Q: What does ML-r²SCAN+rVV10 give for LiZn₂AlSe₄ in I-42m?
A: The estimated energy gap is 2.60 eV.

Task: estimate the ML-r²SCAN+rVV10 result for C₂₈H₂₆N₂Te₂ in P-1.
Answer: estimated energy gap 2.23 eV